Predictions of a model fitted to DFT for known or invented materials.

Rb2Ca2HfTe5 [Pm, no. 6] was studied in ML-r²SCAN+rVV10, where its hole effective mass equals 0.6 mₑ.

strontium acetylide [I4/mmm, no. 139] was studied in ML-r²SCAN, where its static dielectric constant equals 9.